However they are worded, all statements below give machine-learned estimates of the named method's results, not calculations or measurements. Some random noise has been added.

Our estimated HSE06 estimate of the pairing energy (isolated neutral defects minus neutral pair, positive if bound) for Nb occupying one Ge site paired with Cu at an interstitial site at nearest-neighbour distance in SiGe is 0.90 eV.
With the estimated HSE06 functional, the neutral binding energy (referenced to the two isolated neutral defects, positive if pairing is favoured) for Ti substituting for Si and the Nb interstitial in adjacent positions in the Si lattice works out to about 1.5 eV.
The estimated HSE06 number for the trapping energy (energy released when the neutral cluster binds one more neutral interstitial) of a vacancy decorated with four Al on adjacent substitutional sites in germanium after capturing interstitial vanadium is about 2.7 eV.
The predicted interstitial detachment energy (cost of moving the added interstitial far from the cluster, all species neutral) for silicon containing an interstitial Cr atom attached to a dopant-vacancy complex of composition PV, using estimated HSE06, is 3.19 eV.
With estimated HSE06, the binding energy (separated minus paired, all defects neutral) for S at an interstitial site immediately neighbouring one W atom in an interstitial position in SiGe is about 0.5 eV.
In estimated HSE06, the interstitial trapping energy associated with a vacant site bordered by four Ga in substitutional positions in silicon with a single Ag interstitial attached (remark: all defects neutral) is 3.21 eV.
In this work, the neutral binding energy (referenced to the two isolated neutral defects, positive if pairing is favoured) for the Ru interstitial as a nearest neighbour of interstitial Pd in Si at the estimated HSE06 level is about 1.4 eV.
For the first-neighbour pair formed by Si substituting for Ge and the Cu interstitial in germanium, the defect-pair binding energy (all species neutral, positive for attraction) at the estimated HSE06 level of theory is 0.0 eV.
Entry for the defect in Ge (Fd-3m) made by adding a single S interstitial to a dopant-vacancy complex of composition Bi3V: estimated HSE06 trapping energy (energy released when the neutral cluster binds one more neutral interstitial) = 1.5 eV.
Result for an interstitial O atom paired with substitutional Ca on the Si site at nearest-neighbour distance in Si (Fd-3m), estimated HSE06 level, binding energy (neutral pair relative to its separate neutral parts, positive if bound): 1.6 eV.
Turning to an extra Cl atom between lattice sites held at the vacancy-dopant cluster B4V in germanium, the estimated HSE06 capture energy (drop in energy on adding one neutral interstitial to the neutral cluster) amounts to 4.9 eV.
The estimated HSE06 prediction for the complex binding energy (sum of the two neutral formation energies minus that of the neutral pair) of an extra Nb atom between lattice sites and Y on the Ge sublattice on neighbouring sites in germanium is about 2.60 eV.
Estimated HSE06 puts the pair stabilization energy (energy saved by combining two neutral defects into a neutral complex) for Te on a host lattice site immediately neighbouring a single Mn atom replacing Si in Si at 2.6 eV.
Question: For one Cu atom in an interstitial position bound to a single P3V defect in silicon (remark: all defects neutral), what is the stepwise interstitial binding energy in estimated HSE06? Answer: 3.6 eV.
The entry for a single Hf interstitial trapped by a dopant-vacancy complex of composition B3V in silicon records the estimated HSE06 capture energy (drop in energy on adding one neutral interstitial to the neutral cluster) as about 5.07 eV.
